Output of a DFT surrogate for known or invented materials (not first-principles results).

[ML-r2SCAN with HSE06 band edges] Y4Ge2O7Se3 [I4_1/amd], Cr dopant on an Y site (remark: further charges may be stable): E(+/0) - E_VBM = 0.43 eV
[ML-r2SCAN+rVV10] C14H12F2N4S2 [P-1]: electron effective mass m* = 4.8 m₀